Surrogate-model predictions

crystal, space group, case, functional, remark, result
β-Ga2O3, C2/m, C on Ga's site next to Nb on Ga's site, surrogate HSE06, -, E_bind for C_{Ga}[1+] + Nb_{Ga}[0] -> (C_{Ga}-Nb_{Ga})[1+] (energy released on pairing) 0.56 eV
C (carbon), Fd3̄m, beryllium–iron defect pair (Be_{C}–Feᵢ), ML-predicted HSE06, -, E_bind for neutral defects (energy released on pairing) 6.88 eV
ZB gallium(III) arsenide, -, lithium–tin defect pair (Li_{Ga}–Sn_{Ga}), estimated HSE06, -, E_bind for Li_{Ga}[2-] + Sn_{Ga}[1+] -> (Li_{Ga}-Sn_{Ga})[1-] (energy released on pairing) 0.6 eV
3C-carborundum, -, "Wᵢ migration, charge state 0", ML-r²SCAN, -, migration barrier 2.06 eV
tungstenite (tungsten disulphide), P6₃/mmc, niobium–titanium defect pair (Nb_{W}–Ti_{W}), ML-estimated HSE06, -, E_bind for Nb_{W}[1-] + Ti_{W}[0] -> (Nb_{W}-Ti_{W})[1-] (energy released on pairing) -0.07 eV
zincblende zinc(II) selenide, -, "Moᵢ migration, charge state +2", estimated HSE06, -, migration barrier 0.9 eV
zinc-blende SiGe, F-43m, "Sn on Ge's site next to interstitial vanadium (V, which isn't a vacancy), an ordered alloy", surrogate HSE06, -, E_bind for Sn_{Ge}[0] + vanadiumᵢ[2+] -> (Sn_{Ge}-vanadiumᵢ)[2+] (energy released on pairing) 0.14 eV
SnO2, P42/mnm, "Cd migration by the vacancy mechanism, rutile, on Sn's site, paired with a vacancy of Sn, charge -6", ML-HSE06, -, migration barrier 2.09 eV
wurtzite aluminium nitride, P6₃mc, oxygen–iron defect pair (O_{N}–Feᵢ), surrogate HSE06, -, E_bind for O_{N}[1-] + Feᵢ[0] -> (O_{N}-Feᵢ)[1-] (energy released on pairing) 0.98 eV
HfZrO₄ (hafnium zirconate), Pc, "copper–germanium defect pair (Cu_{Zr}–Ge_{Hf}), alloy in an ordered configuration", ML-estimated HSE06, -, E_bind for Cu_{Zr}[0] + Ge_{Hf}[0] -> (Cu_{Zr}-Ge_{Hf})[0] (energy released on pairing) 0.61 eV
α-quartz silicon dioxide, P3₂21, yttrium–potassium defect pair (Y_{Si}–Kᵢ), ML-HSE06, shallow levels aren't counted, trap level Et − Ev (1+/0) 1.34 eV
α-Al2O3, R-3c, In on Al's site next to N on O's site, ML-predicted HSE06, -, E_bind for In_{Al}[0] + N_{O}[1-] -> (In_{Al}-N_{O})[1-] (energy released on pairing) 0.14 eV
wurtzite zinc(II) oxide, P6₃mc, titanium–hydrogen defect pair (Ti_{Zn}–Hᵢ), surrogate HSE06, shallow levels aren't counted, trap level Et − Ev (3+/2+) 1.92 eV
ZnTe, F-43m, "Cu migration by the interstitial mechanism, zinc-blende, charge +2", estimated r²SCAN, -, migration barrier 0.37 eV
diamond-cubic Ge, Fd-3m, "vanadium (V, which isn't a vacancy) on Ge's site next to interstitial O", estimated HSE06, shallow levels aren't counted, trap level Et − Ev (1+/1-) 0.47 eV
hexagonal La2O3, P-3m1, As on O's site next to Na on La's site, surrogate HSE06, -, E_bind for As_{O}[0] + Na_{La}[2-] -> (As_{O}-Na_{La})[2-] (energy released on pairing) 0.57 eV
elemental silicon-I, -, sulfur–iron defect pair (S_{Si}–Feᵢ), ML-estimated HSE06, shallow levels aren't counted, trap level Et − Ev (1+/0) 0.68 eV
ZrSiO₄ (zirconium orthosilicate), I4₁/amd, carbon–sodium defect pair (C_{Si}–Na_{Zr}), ML-estimated HSE06, shallow levels aren't counted, trap level Et − Ev (0/1-) 1.24 eV
monoclinic hafnium dioxide, P2₁/c, iron–strontium defect pair (Fe_{Hf}–Sr_{Hf}), surrogate HSE06, -, E_bind for Fe_{Hf}[1+] + Sr_{Hf}[1+] -> (Fe_{Hf}-Sr_{Hf})[2+] (energy released on pairing) 0.31 eV
TiN (titanium mononitride), -, silver–vacancy pair moving on the nitrogen sublattice, surrogate r²SCAN, -, migration barrier 3.67 eV
rhombohedral perovskite lanthanum aluminum oxide, -, germanium–hydrogen defect pair (Ge_{Al}–Hᵢ), estimated HSE06, -, E_bind for Ge_{Al}[1+] + Hᵢ[1+] -> (Ge_{Al}-Hᵢ)[2+] (energy released on pairing) -0.07 eV
zincblende zinc(II) sulfide, -, niobium–cobalt defect pair (Nb_{Zn}–Coᵢ), surrogate HSE06, shallow levels aren't counted, trap depth Ec − Et (2+/1+) 1.53 eV
sinoite (disilicon dinitride oxide), -, gallium–zirconium defect pair (Ga_{O}–Zr_{Si}), surrogate HSE06, shallow levels aren't counted, trap level Et − Ev (2-/3-) 5.88 eV
cuprite dicopper oxide, -, calcium–fluorine defect pair (Ca_{Cu}–F_{O}), ML-HSE06, -, E_bind for neutral defects (energy released on pairing) 2.24 eV
monoclinic zirconium oxide, P2₁/c, silicon–vacancy defect pair (Si_{O}–Vac_{O}), ML-HSE06, -, E_bind for neutral defects (energy released on pairing) 3.33 eV
2H-molybdenum(IV) sulfide, -, arsenic–lutetium defect pair (As_{Mo}–Lu_{Mo}), ML-estimated HSE06, -, "E_bind for n-type limit, EF = Ec (energy released on pairing) -0.13 eV"
beta-trisilicon tetranitride, -, strontium–titanium defect pair (Sr_{Si}–Ti_{Si}), estimated HSE06, -, E_bind for Sr_{Si}[2-] + Ti_{Si}[0] -> (Sr_{Si}-Ti_{Si})[2-] (energy released on pairing) 0.39 eV
zincblende cadmium(II) telluride, -, "Coᵢ migration, charge state +1", ML-r²SCAN, -, migration barrier 0.5 eV
CuAu-I ordered InGaAs₂, P4̄m2, "carbon–carbon defect pair (C_{As}–C_{In}), alloy in an ordered configuration", surrogate HSE06, -, E_bind for C_{As}[1-] + C_{In}[1+] -> (C_{As}-C_{In})[0] (energy released on pairing) 0.28 eV
α-quartz GeO2, P3121, F on O's site next to Fe on Ge's site, ML-HSE06, -, E_bind for Fermi level at the host's own trapped hole's level (energy released on pairing) -0.39 eV
zincblende indium(III) phosphide, F4̄3m, lutetium–tin defect pair (Lu_{In}–Sn_{In}), ML-predicted HSE06, -, E_bind for neutral defects (energy released on pairing) -0.01 eV
InGaZnO₄ (indium gallium zinc oxide), P2/m, "arsenic–lutetium defect pair (As_{Zn}–Lu_{Zn}), alloy in an ordered configuration", estimated HSE06, -, E_bind for As_{Zn}[1+] + Lu_{Zn}[1+] + e⁻ -> (As_{Zn}-Lu_{Zn})[1+] (energy released on pairing) -0.1 eV